Estimates, from a fitted model

For each compound: ML-estimated thermal conductivity κ [W/(m K)]; ML-estimated formation enthalpy [eV atom⁻¹]
CeCr<sub>4</sub>P<sub>12</sub> 6.2, -0.56
TaNaMoO5 3.4, -2.54
Zn0.999La0.001F2.001 7.2, -2.65
LaBeSnAs3 2.5, -0.67
NaNdTi<sub>3</sub>O<sub>8</sub> 1.6, -3.29
Cs<sub>4</sub>GeTe<sub>4</sub> 0.51, -1.00
SrYMg<sub>2</sub>Sb<sub>3</sub> 2.0, -0.92
LaAsS<sub>2</sub>O 1.5, -1.85
CoInZr 5.8, -0.40
Tb(InSe<sub>2</sub>)<sub>3</sub> 0.69, -1.01
ZrSi<sub>3</sub>P<sub>4</sub> 17, -0.54
Si2Ru 17, -0.50
LiBiTe<sub>2</sub> 0.70, -0.54
Cs3Tb2I6Cl3 0.40, -1.99
Cs2Cu5Ge2S8 0.9, -0.68
Fe<sub>3</sub>S<sub>2</sub> 3.6, -0.42
Hf3Ni3Al4 16, -0.63
PbSiO<sub>4</sub> 7.3, -1.94
Ho<sub>3</sub>AlCoO<sub>7</sub> 2.4, -3.37
Er<sub>2</sub>Pb<sub>2</sub>Ge<sub>2</sub>As<sub>4</sub>O<sub>19</sub> 2.0, -2.04
Al0.85B0.15N 10, -1.53
SiAg<sub>3</sub>P<sub>7</sub> 1.6, -0.13
K3Bi2Br6Cl3 0.32, -1.38
MnSm<sub>2</sub>Te<sub>5</sub>Zn 0.9, -1.13
MgBiSO [P4/nmm] 5.1, -1.49
KSb<sub>0.2</sub>As<sub>0.8</sub>S<sub>2</sub> 1.0, -0.75
Al<sub>5</sub>Ga<sub>3</sub>La<sub>2</sub>O<sub>18</sub>Yb<sub>2</sub> 4.2, -3.31
Bi<sub>1.96</sub>Sb<sub>0.04</sub>Se<sub>3</sub> 1.0, -0.28
NbCo<sub>2</sub>Ge [Fm-3m] 16, -0.39
Cs2Rb2GeF8 0.57, -2.98
Cu<sub>2</sub>F<sub>11</sub>Na<sub>7</sub> 2.7, -2.66
Ge3Bi4Te12 0.75, -0.19